Within ML-r²SCAN+rVV10, non-crystalline (SiO2)0.851(P2O5)0.103(La2O3)0.046 (remark: a learned potential made the glass) is found to have a Young's modulus of 60 GPa.

The interchange of one Na atom and one Ti atom in Na2TiP2O8 in P-3 (charge: 0) was studied in ML-r²SCAN, where its formation energy of a pair of neighbouring anti-site defects equals 3.02 eV.

Within ML-r²SCAN+rVV10, a (11-1) slab of Y40Ge9Te20As6Rh5 in Cm is found to have a workfunction of 3.46 eV.

the Pd(111)/1L-MoTe2 contact was studied in ML-r²SCAN+rVV10 with HSE06 band edges (remark: this method failed a lab check), where its n-type Schottky barrier height equals 0.87 eV.

NaBCl4O14 in P21/c was studied in ML-HSE, where its estimated VBM–CBM gap equals 7.31 eV.

A (110) slab of Zr2N in P42/mnm was studied in ML-r²SCAN, where its r2SCAN-calculated adsorption energy E_ads for OH equals -2.90 eV.

Within ML-r²SCAN+rVV10 with HSE06 band edges, Fm-3m SrF2(110) on C2/c Y2MoO6(010) is found to have a valence band offset (film relative to the substrate) of -2.99 eV.

La4Ba5P3ClO18 in P63/mmc was studied in ML-r²SCAN (remark: without LO-TO splitting), where its ω_max(Γ) equals 1026 1/cm.

Within ML-r²SCAN with HSE06 band edges, Ba on Rb's site in Rb2S in Fm-3m (in the growth that favours it most) (remark: further charges may be stable) is found to have a ΔHf (EF = E_VBM + Eg/2) of -0.56 eV.

A (10-11) slab of B6Bi in R-3m was studied in ML-r²SCAN, where its ionisation energy equals 5.33 eV.

Within ML-r²SCAN, CrFe3N3 in Pm-3m is found to have an estimated VBM–CBM gap of 0.00 eV.

a Ni3Sn4 contact on 6H-SiC(000-1) was studied in ML-r²SCAN with HSE06 band edges (remark: this method failed a lab check), where its n-type Schottky barrier height equals 1.40 eV.

Within ML-r²SCAN, Y4Ag3Zn in P4/mmm is found to have an estimated VBM–CBM gap of 0.00 eV.

A neutral C vacancy in W2C in Pmmn (C-rich) was studied in ML-r²SCAN, where its ΔEf equals 0.68 eV.

Within ML-r²SCAN+rVV10, Y2Te8Mo6Se7 in P21 is found to have an E_f of -0.76 eV per atom.

the orthorhombic Na3AgO2(001)/tetragonal MgGeAs2(110) heterojunction was studied in ML-r²SCAN+rVV10 with HSE06 band edges, where its valence band offset (film relative to the substrate) equals -0.12 eV.

β-Al0.25In0.25Ga1.5O3/β-Al0.5Ga1.5O3, strained to β-Al0.25Ga1.75O3 (−201) was studied in an ML model of a dielectric-dependent hybrid + SOC (remark: this method failed a lab check), where its conduction band offset (second layer relative to the first layer) equals 0.26 eV.

LaGa0.25Sc0.75O3/SrHfO3, strained to SrTiO3 (001) was studied in an ML model of a dielectric-dependent hybrid + SOC (remark: this method failed a lab check), where its valence band offset (first layer relative to the second layer) equals 0.52 eV.

Within ML-r²SCAN+rVV10 with HSE06 band edges, the hexagonal In2Se3(10-10)/orthorhombic BiInO3(010) heterojunction is found to have a valence band offset (film relative to the substrate) of 0.95 eV.

Within ML-r²SCAN with HSE06 band edges, Au on Be's site in ZnBeSi2N4 in I-4 (in the growth that favours it most) (remark: further charges may be stable) is found to have a ΔHf (EF = E_VBM + Eg/2) of 5.10 eV.

cubic Al(111) on top of tetragonal SrHBr(001) was studied in ML-r²SCAN+rVV10 (remark: this method failed a lab check), where its W_sep equals 0.24 J m⁻².

I4/mmm Ba3In2O6(001) on Fm-3m NaCl(100) was studied in ML-r²SCAN+rVV10 (remark: this method failed a lab check), where its W_sep equals 0.62 J m⁻².

Ga4PrRa2HBr14 in Pna21 was studied in ML-r²SCAN+rVV10 (remark: 4f levels left out), where its estimated VBM–CBM gap equals 3.48 eV.

the crystalline TaAlN2–amorphous Al2O3 interface was studied in ML-r²SCAN (remark: a learned potential made the glass), where its unrelaxed interfacial separation energy per unit area equals 2.26 J m⁻².